Properties predicted by machine learning (not calculations)

With ML-r2SCAN, quasi-harmonic to first order, we obtain for Y$_2$Tc$_3$Al (space group P6$_3$/mmc) a mean linear thermal expansion at 300 K by r2SCAN of 8 10⁻⁶/K.

Calculations on ZnSnO3 (space group R-3) with ML-r2SCAN yield a mean linear thermal expansion at 300 K of 9 ppm/K.

Calculations on Ba3AmRu4S3O9 (space group Pmmn) with ML-r2SCAN yield a mean linear thermal expansion at 300 K of 10 ppm/K.

With ML-r2SCAN, quasi-harmonic to first order, we obtain for CuGaSnSe$_4$ (space group I$\bar{4}$) a mean linear thermal expansion at 300 K by r2SCAN of 10 10⁻⁶/K.

Calculations on C$_{12}$H$_{10}$Cd$_2$N$_{16}$ (space group P$\bar{1}$) with ML-r2SCAN yield a mean linear thermal expansion at 300 K of 20 ppm/K.

With ML-r2SCAN, we obtain for CsPtCu$_5$P$_2$ (space group P4/mmm) a mean linear thermal expansion at 300 K of 18 ppm/K.

Calculations on InNbO$_3$ (space group I4$_1$md) with ML-r2SCAN, quasi-harmonic to first order yield a mean linear thermal expansion at 300 K by r2SCAN of 7 10⁻⁶/K.

With ML-r2SCAN, quasi-harmonic to first order, we obtain for VGa2 (space group P6222) a mean linear thermal expansion at 300 K by r2SCAN of 14 10⁻⁶/K.